Estimates, from a fitted model

# ML-estimated band gap [eV]; ML-estimated melting temperature [K]; ML-estimated high-frequency dielectric constant; ML-estimated thermal conductivity [W/(cm K)]; ML-estimated Young's modulus [GPa]
Sc(AgSe)3, 0.86 1198 9.3 0.00394 50
Cs2Nd4Cd3Se10, 2.24 1434 5.9 0.0070 44.9
SrBeSn0.7Si0.3S4 (Ama2, No. 40), 3.05 1371 4.88 0.0124 58
Ba0.85Hg0.15S, 3.00 1729 4.87 0.0108 61
LiAg4PS4, 2.32 978 6.3 0.00374 37.1
NdCuO3, 0.64 1746 11.4 0.0454 183
SrP2Ir2O11, 1.10 1309 4.89 0.0290 110
Cs0.398Ag1.592O, 1.85 958 4.83 0.0091 26.4
SmZrIO3, 3.82 1990 4.52 0.0236 87
PdTl2Br4 (P4/mmm), 1.39 624 4.48 0.0069 16.7
CaBi2S4, 1.21 1180 9.8 0.0091 54
ScCrF6, 4.40 1680 2.18 0.0452 102
CsAs0.2Sb0.8Se2, 1.53 823 6.1 0.0052 20.7
Tl2Ag2SiS4, 2.24 893 6.7 0.00328 28.7
Li0.59Ag0.41GaSe2, 2.37 1097 5.8 0.0110 51
Cu0.78Al0.1Ga0.9S2 (I-42d), 2.46 1433 6.3 0.0377 94
CsSbMgTe3, 1.11 929 7.0 0.00467 24.3
Nb2Cu1.2Mn1.8O8 (P-1, No. 2), 2.02 1530 5.1 0.0205 128
Sr0.9Pb0.1F2, 7.77 1526 2.21 0.0247 87
Mo0.43W0.57S2, 2.03 1568 11.6 0.78 99
Ba3Sb2S6.58Se0.42, 1.97 1173 5.8 0.0070 42.5
BaAlBiO3Cl2 (P-62c), 3.93 1299 3.51 0.0125 58
Y3LiGeS7, 2.77 1474 6.0 0.0127 83
Ba0.25Sr0.75LiP, 1.91 1512 7.3 0.0209 81